# A fitted model's guesses for real and hypothetical materials (not simulated directly)

Crystal & Functional & Result \\
\hline
cubic CsCl(110)/tetragonal YPO4(110) heterojunction & ML-r2SCAN+rVV10 with HSE06 band edges & VBM of CsCl relative to YPO4 0.83 eV \\
monoclinic Nb2O5(100)/orthorhombic BeSiN2(010) heterojunction & ML-r2SCAN+rVV10 with HSE06 band edges & VBM of Nb2O5 relative to BeSiN2 -0.73 eV \\
Fm-3m CaSe(100) on I-42m Cu2CdSiTe4(001) & ML-r2SCAN+rVV10 with HSE06 band edges & VBM of CaSe relative to Cu2CdSiTe4 -0.95 eV \\
F-43m TiNiSn(110) on P-3m1 BaMg2P2(0001) & ML-r2SCAN+rVV10 with HSE06 band edges & VBM of TiNiSn relative to BaMg2P2 1.00 eV \\